NbS₂ contact to monolayer ZrS₃; ML-r2SCAN+rVV10; work per unit area to rigidly separate the interface: 0.28 J m-2